Mo₄Y₂MgO₁₆ in #15 by ML-r²SCAN -> hole mass 6.5 m_e
Cs₂TeO₂F₄ in #12 by ML-r²SCAN -> hole mass 8.5 m_e
YTiTaO6 in P312 by ML-r2SCAN, averaged at 300 K, over all directions -> mean hole mass 2.52 mₑ
AuAgCs₄Si₂ in #87 by ML-r2SCAN+rVV10 -> hole mass 1.71 m_e
Ga₃Mg₇Sb₃S₇ in #139 by ML-r2SCAN+rVV10 -> hole mass 0.36 m_e
BeTm₄SeS₆ in #194 by ML-HSE06 + SOC -> hole mass 0.77 m_e
aluminum niobate in #12 by ML-r²SCAN -> hole mass 4.2 m_e
RhAlLa₂O₆ in #4 by ML-r²SCAN -> hole mass 3.8 m_e